Estimates, from a fitted model

For each compound: ML-estimated band gap [electron-volts]; ML-estimated thermal conductivity [W/(m K)]; ML-estimated enthalpy of formation [eV/atom]; ML-estimated bulk modulus K [gigapascals]
Sn0.1Ge0.9O2, 4.41, 18.0, -1.94, 140
orthorhombic Mg2As0.75P0.25N3 (space group Cmc21), 4.12, 9.7, -0.83, 143
K4Zn2Sn7TeSe16, 1.78, 0.61, -0.70, 19.9
MgO6Sr2Te, 4.29, 3.50, -2.66, 140
RbSm0.98Lu0.02S2, 3.62, 2.20, -2.12, 44.6
MgH6C2, 5.60, 5.3, -0.16, 20.0
Cs2I8Sr3, 5.00, 0.53, -1.91, 12.1
Cl9Rb3Sb2, 2.80, 0.50, -1.54, 14.7
GeH3Cl, 6.25, 2.39, -0.25, 7.6
Sr0.5Nb0.15Ta0.85O3, 3.62, 1.93, -3.21, 136
Ga0.6In0.4As0.113Sb0.887, 0.41, 4.04, -0.19, 56
AgBr4Pr, 3.68, 0.421, -1.68, 28.8
BH7C6O2, 4.68, 2.67, -0.35, 11.5
Ge0.05Sn0.95Se0.96S0.04, 0.86, 1.01, -0.44, 34.0
rhombohedral Al1.99Ga0.01O3 (space group R-3c), 8.88, 27.0, -3.48, 253
Ba2SmGaTe1.5Se3.5, 1.79, 0.65, -1.75, 40.0
NaBiH2O3, 3.50, 1.21, -1.29, 29.2
Ge0.02Si0.98Te3Sb, 0.58, 0.80, -0.15, 31.4
Bi6K2Mg3Se14Zn, 1.07, 0.53, -0.73, 35.8
rhombohedral Ge0.96Si0.04Te (space group R3m), 0.68, 1.55, -0.22, 36.4
BaO3Os0.2Ir0.8, 0.20, 1.90, -1.91, 127
Ca2FeIrO6, 0.54, 3.50, -2.15, 171
Mg0.97Cu0.03F2, 7.39, 10.9, -3.81, 101
Ag3Cs2O7Sb3, 2.75, 0.83, -1.20, 27.0